Estimated by a model fitted to DFT

When a hexagonal Ti₂InN (0001)/cubic LaMg (110) stack is calculated with ML-predicted r2SCAN+rVV10, the separation work is 2.7 J m⁻².
When P63/mmc NbSe2(0001) on Pmn21 Cu2CdSiS4(110) is calculated with ML-predicted r2SCAN+rVV10 (remark: this method failed a lab check: work of separation), the separation work is 0.34 J m⁻².
We ran ML-predicted r2SCAN+rVV10 on Pm-3m LaAlO3(110) on Pnma YCrO3(001) and found that its separation work is 3.65 J m⁻².
We ran ML-predicted r2SCAN+rVV10 on a cubic Rb₂O (111)/InSe (0001) [P6₃/mmc] stack and found that its separation work is 0.32 J m⁻².
When Pm-3n Nb3Pt(110) on I4/m Hf5Te4(110) is calculated with ML-predicted r2SCAN+rVV10, the separation work is 2.35 J m⁻².
When Fm-3m Au(111) on P-3m1 NiTe2(0001) is calculated with ML-predicted r2SCAN+rVV10, the separation work is 1.15 J m⁻².
When Pm-3n W(100) on Fm-3m TaC(100) is calculated with ML-predicted r2SCAN+rVV10, the separation work is 3.93 J m⁻².
We ran ML-predicted r2SCAN+rVV10 on a CsCl-type HoRh (110)/rhombohedral Al₂O₃ (0001) stack (remark: this method failed a lab check: work of separation) and found that its separation work is 2.12 J m⁻².
When an orthorhombic Nb₂C (100)/tetragonal Ta₂B (101) stack is calculated with ML-predicted r2SCAN+rVV10, the separation work is 4.24 J m⁻².
We ran ML-predicted r2SCAN+rVV10 on a rhombohedral Ni₃Se₂ (101̄1)/tetragonal SrGa₄ (112) stack and found that its separation work is 1.35 J m⁻².
We ran ML-predicted r2SCAN+rVV10 on a face-centered cubic Pd (100)/orthorhombic Sr₂Nb₂O₇ (010) stack (remark: this method failed a lab check: work of separation) and found that its separation work is 0.83 J m⁻².
We ran ML-predicted r2SCAN+rVV10 on an orthorhombic ScGe (001)/hexagonal Ru (101̄0) stack and found that its separation work is 3.65 J m⁻².
We ran ML-predicted r2SCAN+rVV10 on the FeB-type TiB (101)–Sr (001) interface (remark: this method has passed no lab check, and failed one on pairs that react) and found that its ideal work of separation (W_sep) is 1.87 J m⁻².
When a tetragonal FePt (001)/orthorhombic CaSnO₃ (010) stack is calculated with ML-predicted r2SCAN+rVV10 (remark: this method failed a lab check: work of separation), the separation work is 2.52 J m⁻².
When Pnma BaCeO3(001) on Fm-3m Mg2Ge(110) is calculated with ML-predicted r2SCAN+rVV10, the separation work is 1.71 J m⁻².
When the β-YF3-type YF₃ (010)–Ti (0001) interface is calculated with ML-predicted r2SCAN+rVV10 (remark: this method failed a lab check: a work of adhesion's change between two substrates), the ideal work of separation (W_sep) is 0.93 J m⁻².
We ran ML-predicted r2SCAN+rVV10 on a monoclinic Al₂O₃ (100)/tetragonal Cu₂CdSnS₄ (001) stack and found that its separation work is 0.4 J m⁻².
When an orthorhombic TiGe₂ (111)/tetragonal TaRu (111) stack is calculated with ML-predicted r2SCAN+rVV10, the separation work is 3.86 J m⁻².
We ran ML-predicted r2SCAN+rVV10 on a ferroelectric orthorhombic HfO₂ (110)/cubic PbF₂ (110) stack and found that its separation work is 1.45 J m⁻².
When a hexagonal MoN (101̄0)/antiperovskite Ti₃AlC (100) stack is calculated with ML-predicted r2SCAN+rVV10, the separation work is 4.42 J m⁻².
We ran ML-predicted r2SCAN+rVV10 on Fd-3m LiGa(110) on F-43m HfPdSn(110) (remark: this method failed a lab check: work of separation) and found that its separation work is 2.75 J m⁻².
We ran ML-predicted r2SCAN+rVV10 on a cubic RbCl (100)/cubic ScNiSb (110) stack and found that its separation work is 0.49 J m⁻².
We ran ML-predicted r2SCAN+rVV10 on Fm-3m BaO(100) on P4/nmm PbBrF(001) and found that its separation work is 0.3 J m⁻².
We ran ML-predicted r2SCAN+rVV10 on a cubic HfC (100)/NaCl-type TbN (100) stack (remark: this method failed a lab check: work of separation) and found that its separation work is 1.38 J m⁻².
We ran ML-predicted r2SCAN+rVV10 on a face-centered cubic Ag (111)/tetragonal SrO₂ (001) stack (remark: this method failed a lab check: work of separation) and found that its separation work is 0.78 J m⁻².
When a hexagonal LaCu₂ (101̄1)/bct In (101) stack is calculated with ML-predicted r2SCAN+rVV10, the separation work is 1.91 J m⁻².
When Cmcm HfSi2(021) on Fm-3m GeTe(111) is calculated with ML-predicted r2SCAN+rVV10 (remark: this method failed a lab check: work of separation), the separation work is 0.87 J m⁻².
When a hexagonal V₂AlC (0001)/B1 NaI (100) stack is calculated with ML-predicted r2SCAN+rVV10 (remark: this method failed a lab check: work of separation), the separation work is 0.75 J m⁻².
When an oP₁₀-CrB₄ (001)/trigonal MgI₂ (0001) stack is calculated with ML-predicted r2SCAN+rVV10 (remark: this method failed a lab check: work of separation), the separation work is 0.43 J m⁻².
We ran ML-predicted r2SCAN+rVV10 on P3121 IrGe4(0001) on F-43m ZrCoBi(110) (remark: this method failed a lab check: work of separation) and found that its separation work is 2.31 J m⁻².
When P63mc MoN(10-10) on Pnma BaH2(100) is calculated with ML-predicted r2SCAN+rVV10 (remark: this method failed a lab check: work of separation), the separation work is 2 J m⁻².
We ran ML-predicted r2SCAN+rVV10 on Pm-3m TmTl(111) on R-3m PtCoO2(0001) and found that its separation work is 4.86 J m⁻².